Estimates for ideal, clean interfaces

| Crystal | Functional | Remark | W$_{sep}$ [J m-2] |
|---|---|---|---|
| orthorhombic Ni$_{2}$Ge(100) deposited on B2 ErMg(110) | ML-predicted r2SCAN+rVV10 | - | 3.17 |
| Cmcm TiSi2(010) on Pnma Sr2Si(100) | ML-predicted r2SCAN+rVV10 | this method failed a lab check: work of separation | 1.55 |
| P-6m2 WN(0001) on P63/mmc AgCoO2(0001) | ML-predicted r2SCAN+rVV10 | this method failed a lab check: work of separation | 3.04 |
| hexagonal Ru(10$\bar{1}$0) deposited on PbFCl-type BaHCl(001) | ML-predicted r2SCAN+rVV10 | this method failed a lab check: work of separation | 1.1 |
| WSe2(0001) on top of BaSnF6(11-20) | ML-predicted r2SCAN+rVV10 | - | 0.26 |
| cubic SrMg(110) deposited on cubic TmAu(100) | ML-predicted r2SCAN+rVV10 | - | 2.1 |
| hexagonal CuS(0001) deposited on trigonal MgO$_{2}$H$_{2}$(0001) | ML-predicted r2SCAN+rVV10 | this method failed a lab check: work of separation | 0.38 |
| tetragonal BaMoO$_{4}$(001) deposited on tetragonal ThOSe(001) | ML-predicted r2SCAN+rVV10 | - | 0.88 |
| hexagonal Ru(0001) deposited on hexagonal NbSi$_{2}$(0001) | ML-predicted r2SCAN+rVV10 | - | 5.56 |
| P6/mmm HfB2(10-11) on Pm-3n Cr3Si(111) | ML-predicted r2SCAN+rVV10 | - | 4.32 |
| fcc Au(111) deposited on orthorhombic Ni$_{2}$Ge(101) | ML-predicted r2SCAN+rVV10 | - | 2.39 |
| hexagonal NbN(10$\bar{1}$2) deposited on trigonal Li$_{2}$CeP$_{2}$(0001) | ML-predicted r2SCAN+rVV10 | this method failed a lab check: work of separation | 2.33 |